Estimated by a model fitted to DFT

Compound & Method & Remark & Work of separation (WoS) [J/m2] \\
\hline
Pm-3m LiTl(110) on P4/nmm PrOCl(001) & ML-r2SCAN+rVV10 & this method failed a lab check: work of separation & 0.3 \\